Estimated by a model fitted to DFT

- strontium disulfide (100) [I4/mcm] covered by Pd$_{3}$S(111) [Cmcm]: ML-predicted r²SCAN+rVV10 (remark: this method failed a lab check: work of separation) work of interfacial separation 1.56 J/m^2
- InGaN$_{2}$(100) [Pmc2$_{1}$] [wurtzite (11-20)] covered by K$_{2}$PtS$_{2}$(011) [Immm]: ML-predicted r²SCAN+rVV10 work of interfacial separation 0.7 J/m^2